Estimated by a model fitted to DFT

crystal	theory	remark	result
Na₃OCl(110) (Pm-3m)/KI(110) (Fm-3m)	ML-r2SCAN+rVV10	-	work of interfacial separation 0.36 J/m^2
CuGaSe₂(110) (I-42d)/BaCeO₃(001) (Pnma)	ML-r2SCAN+rVV10	-	work of interfacial separation 0.68 J/m^2
ScB₂(10-11) (P6/mmm)/RbCl(100) (Fm-3m)	ML-r2SCAN+rVV10	this method failed a lab check: work of separation	work of interfacial separation 0.64 J/m^2
Fm-3m Pd(110) on P-3m1 Pr2O2Se(01-11)	ML-r2SCAN+rVV10	this method failed a lab check: work of separation	work of interfacial separation 1.78 J/m^2
TiSi₂(001) (Fddd)/Ni₃Ge(111) (Pm-3m)	ML-r2SCAN+rVV10	-	work of interfacial separation 4.55 J/m^2
La(111) on a W₂C(111) (ζ-Fe2N type) substrate	ML-r2SCAN+rVV10	this method has passed no lab check, and failed one on pairs that react	work of separation (WoS) 3.03 J/m^2
Nb₅Te₄(100) (I4/m)/Ti₅Te₄(100) (I4/m)	ML-r2SCAN+rVV10	-	work of interfacial separation 1.57 J/m^2
Hf(0001) on an OsO₂(101) (rutile type) substrate	ML-r2SCAN+rVV10	this method has passed no lab check, and failed one on pairs that react	work of separation (WoS) 5.51 J/m^2
C2/m NbSb2(20-1) on P63/mmc Cd(10-10)	ML-r2SCAN+rVV10	-	work of interfacial separation 1.12 J/m^2
Li(110) (Im-3m)/NbSe₂(0001) (P6₃/mmc)	ML-r2SCAN+rVV10	-	work of interfacial separation 2.2 J/m^2
Sr(001) on a BiOCl(001) (matlockite type) substrate	ML-r2SCAN+rVV10	this method failed a lab check: a work of adhesion's change between two substrates	work of separation (WoS) 0.82 J/m^2
Pt(111) (Fm-3m)/MgPSe₃(0001) (R-3)	ML-r2SCAN+rVV10	this method failed a lab check: work of separation	work of interfacial separation 1 J/m^2
CoAl(110) on an YPO₄(100) (zircon type) substrate	ML-r2SCAN+rVV10	this method failed a lab check: a work of adhesion's change between two substrates	work of separation (WoS) 0.77 J/m^2
Cu₂SnTe₃(010) (Imm2)/Ta₃B₂(100) (P4/mbm)	ML-r2SCAN+rVV10	-	work of interfacial separation 2.61 J/m^2
Fm-3m ScB12(100) on P63/mmc Ti2AlC(0001)	ML-r2SCAN+rVV10	-	work of interfacial separation 5.09 J/m^2
LaSn₃(111) (Pm-3m)/CuAu(101) (P4/mmm)	ML-r2SCAN+rVV10	-	work of interfacial separation 1.96 J/m^2
CoGa₃(111) (P4₂/mnm)/GeSe(100) (Pnma)	ML-r2SCAN+rVV10	this method failed a lab check: work of separation	work of interfacial separation 0.89 J/m^2
Li₂Te(110) (Fm-3m)/BaTiO₃(110) (P4mm)	ML-r2SCAN+rVV10	-	work of interfacial separation 0.83 J/m^2
Os(0001) on MoC(10−10) (tungsten carbide structure)	ML-r2SCAN+rVV10	this method has passed no lab check, and failed one on pairs that react	work of separation (WoS) 5.39 J/m^2
Nb₂GaC(10-10) (P6₃/mmc)/GdTaO₄(010) (P2/c)	ML-r2SCAN+rVV10	this method failed a lab check: work of separation	work of interfacial separation 0.85 J/m^2
P6222 CrSi2(10-10) on Pnma LaGaO3(001)	ML-r2SCAN+rVV10	-	work of interfacial separation 1.82 J/m^2
HfMo₂(100) (Fd-3m)/V₃Si(100) (Pm-3n)	ML-r2SCAN+rVV10	-	work of interfacial separation 5.13 J/m^2
Ti₃AlC₂(0001) (P6₃/mmc)/GaN(10-10) (P6₃mc)	ML-r2SCAN+rVV10	this method failed a lab check: work of separation	work of interfacial separation 3.98 J/m^2
ZnS(110) (F-43m)/Sr₂B₂O₅(100) (P2₁/c)	ML-r2SCAN+rVV10	-	work of interfacial separation 0.68 J/m^2
R-3m Bi(01-12) on P6/mmm NbAu2(10-10)	ML-r2SCAN+rVV10	-	work of interfacial separation 2.58 J/m^2
R-3m Y2C(0001) on F-43m AlSb(110)	ML-r2SCAN+rVV10	this method failed a lab check: work of separation	work of interfacial separation 1.9 J/m^2
CdBr₂(0001) (P6₃mc) [4H polytype]/PbSb₂O₆(11-20) (P-31m)	ML-r2SCAN+rVV10	-	work of interfacial separation 0.22 J/m^2
P63/m Ti3Se4(11-20) on I41md NbAs(001)	ML-r2SCAN+rVV10	-	work of interfacial separation 2.26 J/m^2
MoO₂(101) (P4₂/mnm)/TiAl₃(101) (I4/mmm)	ML-r2SCAN+rVV10	-	work of interfacial separation 3.41 J/m^2
NiSi₂(110) (Fm-3m)/YPtSb(110) (F-43m)	ML-r2SCAN+rVV10	this method failed a lab check: work of separation	work of interfacial separation 1.91 J/m^2
BaPd(010) (Cmcm)/ScPtSb(110) (F-43m)	ML-r2SCAN+rVV10	this method failed a lab check: work of separation	work of interfacial separation 1.26 J/m^2
HoTl(110) (Pm-3m)/MoO₃(100) (Pnma)	ML-r2SCAN+rVV10	this method failed a lab check: work of separation	work of interfacial separation 3.1 J/m^2